Machine-learning estimates, not calculations

At the surrogate HSE06 level, the C$_{\mathrm{N}}$–Zn$_{\mathrm{Al}}$ center in 2H-aluminum nitride (remark: shallow levels aren't counted) shows a (2+/0) defect level above the top of the valence band of 1.11 eV.

According to estimated HSE06, the Cr$_{\mathrm{C}}$–Sb$_{\mathrm{C}}$ center in 4H-silicon carbide (P6$_{3}$mc) (remark: shallow levels aren't counted) has a (3+/2+) defect level above the top of the valence band of 0.63 eV.

According to estimated HSE06, the Sc$_{\mathrm{Hf}}$–Mn$_{\mathrm{i}}$ center in HfZrO$_{4}$ (HZO) (Pc) (chemically ordered alloy) has a pair binding energy for Sc$_{\mathrm{Hf}}$′ + Mn$_{\mathrm{i}}$′ ⇌ (Sc$_{\mathrm{Hf}}$–Mn$_{\mathrm{i}}$)′′ (energy released on pairing) of 0.04 eV.

According to ML-predicted HSE06, the Zn$_{\mathrm{In}}$–Fe$_{\mathrm{i}}$ center in zinc-blende indium(III) phosphide has a pair binding energy for Zn$_{\mathrm{In}}$′ + Fe$_{\mathrm{i}}^{•}$ ⇌ (Zn$_{\mathrm{In}}$–Fe$_{\mathrm{i}}$)$^{×}$ (energy released on pairing) of 0.59 eV.